Machine-learning estimates, not calculations

| formula | space group | case | method | binding energy for Fermi level at the host's own trapped hole's level (> 0 is attractive) [eV] |
|---|---|---|---|---|
| monoclinic HfO2 | P2_1/c, monoclinic | Li_i-Ta_Hf | ML-HSE06 | -0.13 |